Estimates only: a machine-learned model predicted what each named method would give, and no value below is a calculation or measurement. Some random noise has been added.

The best-site segregation energy (interface minus semiconductor interior) obtained with ML-estimated DFT-r2SCAN for an interface between AuSn and Si(100) containing the Ta interstitial (remark: an idealized interface) is about -1.45 eV.
ML-estimated DFT-r2SCAN puts the solute segregation energy (energy with the dopant at its preferred interface site less that with it in the semiconductor) for an extra Mo atom between lattice sites at an interface site in the Ta2Co (relaxed from COD 1524529)/Si(111) stack (remark: an idealized interface) at -2.39 eV.
ML-estimated DFT-HSE06 puts the binding energy (positive if they attract) (between neutral defects) for a tungsten interstitial adjacent to interstitial fluorine in cubic CaF2 at 6.62 eV.
Turning to the Nb(110)/MgO(001) junction incorporating an amount of S equivalent to 0.89 ML (remark: not checked against measurements), the ML-estimated DFT-r2SCAN relaxed work of adhesion amounts to 0.4 J/m2.
Question: For the interface between W(110) and MoSi2(101) containing Cl at a dose of 1.2e15 cm^-2 (remark: this method has passed no lab check, and failed one on pairs that react), what is the relaxed separation energy per unit area in ML-estimated r2SCAN+rVV10? Answer: 1.1 J/m2.
Using ML-estimated r2SCAN+rVV10, we find that the relaxed work of separation for TiN(110) coated with Ba(110), with 1.1e15 atoms/cm² of H at the boundary (remark: this method has passed no lab check, and failed one on pairs that react) is 2.17 J/m2.
For the binding energy of the complex (neutral defects, energy released on pairing) of the copper-titanium pair (Cu_i–Ti_i) in C-type Y2O3, ML-estimated DFT-HSE06 yields about 1.2 eV.
